Compound, Theory, Valence band offset ΔEv (positive if lower in the substrate) [eV]
"cubic germanium telluride (111) grown on lutetium phosphate (110), fit 2", ML-r2SCAN+rVV10 with HSE06 band edges, 4.86